Estimates, from a fitted model

For each compound: ML-estimated band gap [eV]; ML-estimated melting point [K]; ML-estimated ΔH_f [eV/atom]; ML-estimated thermal conductivity [W/(m K)]
BaScAgS3, 2.2, 1523, -1.79, 1.10
Zn0.99Cd0.01Te, 2.3, 1499, -0.60, 9.4
NdYTeSO (P4/nmm), 1.8, 1880, -2.75, 1.90
Hg3SbOSe3, 1.3, 773, -0.34, 0.433
RbHoZnS3, 3.3, 1526, -1.77, 1.51
Na2La2Te0.5Ti2.5O10, 3.5, 1708, -3.11, 1.41
RbDyZnS3, 3.3, 1510, -1.76, 1.46
Ga(PO3)3, 7.3, 1035, -2.41, 3.21
PSI, 2.3, 509, -0.18, 2.05
Pb10N3Cl3O13, 3.1, 871, -0.91, 0.83
AlAgP2Se6, 2.1, 930, -0.40, 1.49
DyV2Bi0.85P0.15O8, 2.7, 1536, -2.59, 2.19
Ba3Al2O5Cl2, 5.6, 1691, -3.25, 1.85
SnMo2Cl4O4, 2.1, 837, -1.57, 4.51
NaLa3Tl2Ge2S10, 2.7, 1258, -1.40, 0.70
CeTlS2, 1.9, 1638, -1.70, 1.17
DyAgS2 (P2_12_12_1), 2.3, 1452, -1.51, 0.92
Tl6SeI3.92Cl0.08, 1.9, 692, -0.57, 0.286
Pb0.4Ca0.285Sr0.015Ba0.3WO4, 3.8, 1488, -2.44, 1.54
RbCdBiSe3, 1.3, 990, -0.73, 0.463
GdH6C3O9, 4.6, 673, -1.54, 2.03
LiMgC3N2, 4.2, 877, -0.21, 5.0
La0.25Gd0.75H2.9 (Fm-3m), 2.3, 1349, -0.62, 3.22
SmCuSSe, 2.0, 1520, -1.52, 1.20